Surrogate-model predictions for real and hypothetical materials (not simulated directly):

| formula | symmetry | functional | resistivity at 300 K [μΩ cm] |
|---|---|---|---|
| Zr5AgHg2 | I4/mmm | ML-r2SCAN | 44.5 |
| hexagonal In3 Pt2 Sc3 | P6̄2m | ML-PBEsol | 28.1 |
| CaRhSi2 | Cmcm | ML-r2SCAN | 24.6 |
| monoclinic Mo3 Ru1 V3 | P2₁/m | ML-PBEsol | 10.3 |
| trigonal Bi4 Rh1 Sc1 | P321 | ML-PBEsol | 76 |
| CrB-type TaB | - | ML-PBEsol + spin-orbit coupling | 9.7 |
| trigonal Si3 Y4 Zr1 | P3̄1m | ML-r2SCAN | 101 |
| hexagonal C2 Mn1 Ti3 | P6₃/mmc | ML-PBEsol + spin-orbit coupling | 44.2 |
| MgBa4Sb5 | C2/m | ML-r2SCAN | 108 |
| tetragonal Ge1 Lu1 S4 Y4 | I4/m | ML-r2SCAN | 21.5 |
| cubic Mg1 O6 Pb2 Re1 | Fm3̄m | ML-r2SCAN | 76 |
| monoclinic Be3 Bi2 P4 | C2/c | ML-r2SCAN | 54 |